Estimates, from a fitted model

The ML-estimated band gap of B0.97Mn0.03N equals 3.39 electron-volts. Note that the room-temperature ML-estimated fundamental gap of Sm3In(SO)3 (P-1) is 3.01 electron volts. Short answer: ML-estimated band gap of BaTiN2 is 1.44 eV. The ML-estimated band gap of Hg0.2Ba0.8In2As2 is 0.36 electron volts (room temperature).